Task: estimate the ML-r2SCAN result for Sr7LaZn48Ga16 [P4/mmm].
Answer: interband ε2 (0.5 eV) 86

Q: What does ML-r2SCAN give for orthorhombic ordered Mn3AlFeMo0.75W0.25 [Pmma]?
A: The interband ε2 (0.5 eV) is 66.

Q: What does ML-r²SCAN+U give for orthorhombic Ir2Ni2CaO8 [Cmcm]?
A: The interband ε2 (0.5 eV) is 21.9.

Task: estimate the ML-r2SCAN result for tetragonal In5ZnRh2 [P42/m].
Answer: interband ε2 (0.5 eV) 21.0

Q: What does ML-r2SCAN give for Ba3Mg2Ag4 [C2/m]?
A: The interband ε2 (0.5 eV) is 72.

Task: estimate the ML-r2SCAN result for Sr8YMg3Zn3Ag18 [P3m1].
Answer: interband ε2 (0.5 eV) 111

Task: estimate the ML-r2SCAN result for rhombohedral GaZn3Sr4 [R-3m].
Answer: interband ε2 (0.5 eV) 66

Q: What does ML-r2SCAN give for triclinic Ca3La2Zn3GePt [P1]?
A: The interband ε2 (0.5 eV) is 56.

Q: What does ML-r2SCAN give for cubic PdRuV6 [Pm-3]?
A: The interband ε2 (0.5 eV) is 104.

Q: What does ML-r2SCAN give for trigonal Ga16Mg6SrBa6Se2 [P-3m1]?
A: The interband ε2 (0.5 eV) is 41.5.

Q: What does ML-r2SCAN give for CrNi3 [Pm-3m]?
A: The interband ε2 (0.5 eV) is 71.

Task: estimate the ML-r2SCAN result for orthorhombic Hg2Cu2LaBa10 [Immm].
Answer: interband ε2 (0.5 eV) 55

Q: What does ML-r2SCAN give for monoclinic NiCeSb2 [P21/m]?
A: The interband ε2 (0.5 eV) is 64.

Q: What does ML-r2SCAN give for tetragonal Ru7Bi2NbY3 [P-4m2]?
A: The interband ε2 (0.5 eV) is 44.6.

Q: What does ML-r2SCAN give for tetragonal Ru2YB2 [I4/mmm]?
A: The interband ε2 (0.5 eV) is 22.3.

Task: estimate the ML-r2SCAN result for monoclinic Mg3As2Sn2 [C2/m].
Answer: interband ε2 (0.5 eV) 6.2

Q: What does ML-r2SCAN give for trigonal Pt3Co9Mg3N5 [P-31m]?
A: The interband ε2 (0.5 eV) is 59.

Q: What does ML-r2SCAN give for Zr14ScMn12 [Cmcm]?
A: The interband ε2 (0.5 eV) is 81.

Q: What does ML-r2SCAN give for monoclinic VNb31Ge15B [Cm]?
A: The interband ε2 (0.5 eV) is 78.

Task: estimate the ML-r2SCAN result for orthorhombic Pt3Rh2Be [Cmcm].
Answer: interband ε2 (0.5 eV) 173

Task: estimate the ML-r2SCAN result for Ho4Ir7In6 [R-3m].
Answer: interband ε2 (0.5 eV) 80

Task: estimate the ML-r2SCAN result for monoclinic GaCuPt3 [C2/c].
Answer: interband ε2 (0.5 eV) 69

Task: estimate the ML-r2SCAN result for hexagonal Y5SbBi3 [P63/mcm].
Answer: interband ε2 (0.5 eV) 38.0

Q: What does ML-r2SCAN give for hexagonal Au2IrZr6 [P-62m]?
A: The interband ε2 (0.5 eV) is 95.